# Values estimated by a neural network

When amorphous Si-Te-Ge-Sb-S (24 at.% Te, 17 at.% Ge, 14 at.% Sb and 14 at.% S, balance Si) is calculated with ML-r2SCAN+D3 (remark: a learned potential made the glass), the formation energy per atom (ΔEf) is 0.0 eV/atom.

We ran ML-r2SCAN+rVV10 on TlI3 (space group C2/m) and found that its effective hole mass is 1.3 m_0.

When crystalline Ti3HfN4 on a-HfO2 is calculated with ML-DFT-r2SCAN (remark: a learned potential made the glass; this method failed a lab check), the gate electrode EWF is 3.6 eV.

When the Li_Sn defect in ZnSnP2 (space group I-42d) is calculated with ML-DFT-HSE06 (remark: further charges may be stable), the (0/1-) level relative to the valence band maximum is 0.2 eV.

When the (401) surface of SrNbO2 (space group C2/m) is calculated with ML-DFT-r2SCAN, the surface energy σ is 0.7 J m⁻².

When the B_F defect in Gd2(BO3)F3 (space group P21/c) is calculated with ML-r2SCAN with HSE06 band edges (remark: further charges may be stable), the (0/1-) level relative to the valence band maximum is 3.9 eV.

When Sc3Hf2Sn3 (space group Pnma) is calculated with ML-DFT-r2SCAN, the plasma frequency ωp is 1.8 eV.

When the (031) surface of Sr5Sn3 (space group Pmma) is calculated with ML-DFT-r2SCAN, the work function is 2.9 eV.

When the interface between Zr2Rh and InGaAs2(001) is calculated with ML-r2SCAN with HSE06 band edges (remark: this method failed a lab check), the Schottky barrier height for electrons is -0.2 eV.

We ran ML-DFT-r2SCAN on Gd2Sn3TeO12 (space group Cmm2) and found that its formation energy is -2.2 eV/atom.

When amorphous SiO2/HfO2 with an oxide layer of 75% Ca and 25% B is calculated with ML-DFT-r2SCAN (remark: a learned potential made the glass; this method failed a lab check; the HfO2 is largely crystalline), the ΔVth is -0.72 V.

When amorphous Sn29B7.2O53.6N10.2 is calculated with ML-DFT-r2SCAN (remark: a learned potential made the glass), the low-frequency dielectric constant is 18.

We ran ML-DD-RSH-CAM on the H_i defect in CuPt2S4 (space group P2/m) (remark: further charges may be stable) and found that its (1+/0) level relative to the valence band maximum is 0.9 eV.

When the AlN–AlN heterointerface, coherently strained to (0001)-oriented Mg0.0625Zn0.9375O is calculated with ML-HSE06 + spin-orbit coupling (remark: this method failed a lab check), the valence band offset of the first layer with respect to the second layer is 0.0 eV.

We ran ML-DFT-HSE06 on Ba2Li3U3Ag3S11 (space group P21) and found that its predicted band-gap energy is 1.9 eV.

We ran ML-r2SCAN+rVV10 on Rb3K2SiAs2 (space group R-3m) and found that its predicted band-gap energy is 0.0 eV.